# Machine-learning estimates for known or invented materials

[ML-r2SCAN] La2MgRh3Si4 (P-4m2): interband imaginary permittivity ε″ at 1 eV = 33.3
[ML-r2SCAN] BiPd2Ge (P2/m, monoclinic): interband imaginary permittivity ε″ at 1 eV = 42.2
[ML-r2SCAN] RuAu6Ga (P4/mmm): interband imaginary permittivity ε″ at 1 eV = 46.7
[ML-r2SCAN] ordered Ti0.25Zr0.75Ru (R-3m, rhombohedral): interband imaginary permittivity ε″ at 1 eV = 23.9
[ML-r2SCAN] Mg2Pd5Al (Pm, monoclinic): interband imaginary permittivity ε″ at 1 eV = 39.2
[ML-r2SCAN] MgScCuGe4 (I41/amd, tetragonal): interband imaginary permittivity ε″ at 1 eV = 41.6
[ML-r2SCAN] Y3Rh7Cu2 (Pbcm): interband imaginary permittivity ε″ at 1 eV = 55.6
[ML-r²SCAN+rVV10] HfScTe6Rh (P3, trigonal): interband imaginary permittivity ε″ at 1 eV = 15.3